Surrogate-model predictions

| Crystal | Symmetry | System | Theory | Remark | Result |
|---|---|---|---|---|---|
| corundum (Al2O3) | - | defect pair of a Nb-for-Al substitution and the Na interstitial | ML-estimated HSE06 hybrid DFT | shallow levels aren't counted | charge-state transition level (2-/3-) referenced to the VBM 8.09 eV |
| rhombohedral YOF | #166 | Y-vacancy-assisted migration of Y-site Mn, 1+ charge state | surrogate HSE06 hybrid DFT | - | migration barrier 3.25 eV |